Machine-learning estimates, not calculations

4H-SiC in P63mc, Ni_i-O_i pair by ML-estimated HSE06 (remark: shallow levels aren't counted) -> position of the +1/0 level above the VBM 1.07 eV